# Properties predicted by machine learning for materials that may not exist (not simulated directly)

Task: estimate the ML-r2SCAN meta-GGA result for PO(AsO₄) (space group Cc, No. 9).
Answer: static dielectric constant 7